Within ML-r2SCAN, Sm2InGe2 in Cmmm is found to have a plasma energy ħω_p of 3.84 eV.
tetragonal PdRh3Sr2Sb4 in P-4m2 was studied in ML-r2SCAN, where its plasma energy ħω_p equals 4.11 eV.
orthorhombic Ga3Zn2Y in Cmmm was studied in ML-r2SCAN, where its plasma energy ħω_p equals 6.02 eV.
tetragonal Mn2WTi3 in P4/mmm was studied in ML-r2SCAN, where its plasma energy ħω_p equals 4.26 eV.
Within ML-r2SCAN, tetragonal AlCr4Ta5 in P4/mmm is found to have a plasma energy ħω_p of 3.64 eV.
monoclinic SnNi8Ir2 in C2/m was studied in ML-r2SCAN, where its plasma energy ħω_p equals 3.25 eV.
Within ML-r2SCAN, orthorhombic Sn5Ir3Sc2 in Imm2 is found to have a plasma energy ħω_p of 2.63 eV.
Pd5InTe in P4/mmm was studied in ML-r2SCAN, where its plasma energy ħω_p equals 3.79 eV.
Within ML-r2SCAN, tetragonal BiPt2Sm5 in I4/mcm is found to have a plasma energy ħω_p of 2.10 eV.
HfTiAl in P63/mmc was studied in ML-r2SCAN, where its plasma energy ħω_p equals 3.56 eV.
Within ML-r2SCAN, Cr4GaC2P in P4 is found to have a plasma energy ħω_p of 1.82 eV.
CaNa2Bi in Pmmm was studied in ML-r2SCAN+rVV10, where its plasma energy ħω_p equals 2.68 eV.
Within ML-r2SCAN, cubic Pd4Co8NbMg2 in Fd-3m is found to have a plasma energy ħω_p of 3.26 eV.
orthorhombic Co4Fe9ZrHf9 in Pmmm was studied in ML-r2SCAN, where its plasma energy ħω_p equals 2.96 eV.
Within ML-r2SCAN, from the Fermi surface, tetragonal RhRuZr4 in P4/mmm is found to have a mean plasma frequency of 4.14 eV.
Within ML-r2SCAN, tetragonal USiTe in P4/nmm is found to have a ħω_p (r²SCAN) of 2.12 eV.
hexagonal Ca10Al10In2PoPd in P-6m2 was studied in ML-r2SCAN, from the Fermi surface, where its mean plasma frequency equals 2.26 eV.
monoclinic TiScNa2As4 in P2/m was studied in ML-r2SCAN, where its plasma energy ħω_p equals 3.18 eV.
Within ML-r2SCAN, monoclinic Zr2ScAg2O6 in P2_1/m is found to have a plasma energy ħω_p of 1.89 eV.
Ni2Cu3Cd4Zn3 in Amm2 was studied in ML-r2SCAN, where its plasma energy ħω_p equals 6.19 eV.
Within ML-r2SCAN, trigonal Rh16Sc8Mg3Y4La in P3m1 is found to have a plasma energy ħω_p of 3.71 eV.
orthorhombic Zr3Y2Sr2Si2O5 in Pmmn was studied in ML-r2SCAN, where its plasma energy ħω_p equals 2.31 eV.
Within ML-r2SCAN, RhAu5Zn6 in Immm is found to have a plasma energy ħω_p of 6.85 eV.
orthorhombic Ca2YAs2Pd6S in Pnma was studied in ML-r2SCAN, where its plasma energy ħω_p equals 2.47 eV.
triclinic Np3ZrY2Sb2C16 in P1 was studied in ML-r2SCAN, where its plasma energy ħω_p equals 1.67 eV.
Within ML-r2SCAN, rhombohedral Ga6CuIrBa2 in R-3m is found to have a plasma energy ħω_p of 2.60 eV.
monoclinic Ti5KSe8 in C2/m was studied in ML-r2SCAN, where its plasma energy ħω_p equals 1.14 eV.
orthorhombic CoCrNb6 in Cmmm was studied in ML-r2SCAN, where its plasma energy ħω_p equals 4.65 eV.
orthorhombic ReCuYb2O6 in Cmm2 was studied in ML-r2SCAN, where its plasma energy ħω_p equals 0.61 eV.
monoclinic ordered FeAs0.75P0.25 in Pm was studied in ML-r2SCAN, where its plasma energy ħω_p equals 1.52 eV.
tetragonal AuPtRhSc in I-4m2 was studied in ML-r2SCAN, where its plasma energy ħω_p equals 4.47 eV.
tetragonal In2Ni6C in P4/mmm was studied in ML-r2SCAN, where its plasma energy ħω_p equals 3.24 eV.